crystal, space group, system, functional, remark, result
InBeON, Pmc2_1, -, ML-r²SCAN shifted to the HSE06 gap, -, direct absorption edge (α = 10 μm⁻¹) 3.20 eV
SnIr7, Fm-3m, -, ML-DFT-r2SCAN, -, mean sound velocity vm 3.33 km/s
ScFeEuS3, Cmcm, -, ML-r²SCAN+U, -, Weiss temperature θW -53 K
Bi2DySi2, I4/mmm, -, ML-DFT-r2SCAN, -, imaginary part of the dielectric function at 633 nm 25.8
Ru2FeZn, P4/mmm, -, ML-DFT-r2SCAN, -, absorptive part of the interband relative permittivity at 1.25 eV 45.7
ZnIr6P4, P-6m2, -, ML-DFT-r2SCAN, -, bulk/shear modulus ratio 3.93
MgSiSb2, Pna2_1, "substitutional S impurity at the Si site (S_Si), at the defect's most favorable μ limit", ML-r²SCAN with HSE06 band edges, further charges may be stable, defect formation energy at the valence band maximum (q = -1) 3.38 eV
LiSrBO3, P21/c, -, ML-DFT-r2SCAN, -, vibrational frequency with the highest IR intensity 1282 cm^-1
GaTb2Si, P2_1/m, -, ML-DFT-r2SCAN, -, absorptive part of the interband relative permittivity at 0.5 eV 23.3
Ir2Cu5Al5Sr8, C2, -, ML-DFT-r2SCAN, -, highest magnetic moment on any atom 0.070 μ_B
V2MnRaK2O8, P-3m1, -, ML-DFT-r2SCAN, -, lower limit of lattice thermal conductivity 0.97 W/m·K
BaCa2LaRu, P4/mmm, -, ML-DFT-r2SCAN, -, D_calc 4.06 g/cm³
Ag6CaF8, R-3, -, ML-r²SCAN+U shifted to the HSE06 gap, -, refractive index nc at 589 nm 1.85
SrSiAs2, P-1, -, ML-r²SCAN+rVV10, -, energy offset between the first and second valence bands 0.152 eV
ZnMg2SrRa2C6O18, P4mm, 300 K, ML-DFT-r2SCAN, -, median phonon group velocity (heat-carrying modes) 2.33 km/s
Si2NiN, R-3m, -, ML-DFT-r2SCAN, -, imaginary part of the dielectric function at 633 nm 12.4